Compound, Symmetry, System, Functional, Remark, Result
Ag3In on 4H-SiC(000-1), -, -, ML-r2SCAN with HSE06 band edges, this method failed a lab check, Schottky barrier Φn 2.75 eV
IrSn2 on ZnO(0001), -, -, ML-r2SCAN, -, interfacial energy 1.23 J/m2
ruthenium titanium oxide Ru₂TiO₆, #136, -, ML-r2SCAN, -, predicted band-gap energy 0.00 eV
monoclinic MoO₂(10-1)/cubic Ba₂MgWO₆(110) contact, -, -, ML-r2SCAN+rVV10 with HSE06 band edges, this method failed a lab check, Schottky barrier Φn 1.04 eV
Y3RhAl5, P-62m, "neutral Al vacancy, Al-rich", ML-r2SCAN, -, formation energy E_f 2.20 eV
monoclinic La₂Si₂O₇(011) on tetragonal AlGaAs₂(100) [zincblende (110)], -, -, ML-r2SCAN+rVV10, this method failed a lab check, work of interfacial separation 0.91 J/m2
holmium cadmium sulfide Ho₂CdS₄, #62, "(001) face, from the bulk band edges", ML-r2SCAN, 4f levels left out, ionization potential 6.44 eV
TiAl(101) bonded to YAlO₃(010) (orthorhombic perovskite type), -, -, ML-r2SCAN+rVV10 with HSE06 band edges, -, Schottky barrier Φn 3.35 eV
I41/amd Sn(100) on Fm-3m Mg2Si(110), -, -, ML-r2SCAN+rVV10, this method failed a lab check, work of interfacial separation 1.03 J/m2
amorphous Al42La28Se30, -, -, ML-r2SCAN with HSE06's shift, a learned potential made the glass; this method failed a lab check, predicted Tauc optical gap 2.42 eV
amorphous Al₂O₃–In₃Ru interface, -, -, ML-r2SCAN, a learned potential made the glass; this method failed a lab check, EWF 3.95 eV
lithium iron silver sulfide LiFe₄Ag₃S₈, #150, Cl_{S}, ML-HSE06, further charges may be stable, donor level (1+/0) above Ev 1.33 eV
Mn-Al compound Mn₂Al₃, #15, -, ML-r2SCAN, -, orientation-averaged linear expansion coefficient α(300 K) 15.2 ppm/°C
TlMg₁₁Se₄S₈, #1, F_{S}, ML-HSE06, further charges may be stable, donor level (1+/0) above Ev 1.21 eV
tantalum manganese cobalt germanide Ta₂Mn₂CoGe, #70, -, ML-r2SCAN, -, plasma frequency 1.92 eV
LaIn₀.₅Sc₀.₅O₃/Bi₀.₅La₀.₅InO₃ heterojunction grown on SrTiO₃(001), -, -, an ML model of a dielectric-dependent hybrid + SOC, this method failed a lab check, conduction band offset Ec(La₀.₅Bi₀.₅InO₃) − Ec(LaSc₀.₅In₀.₅O₃) -1.80 eV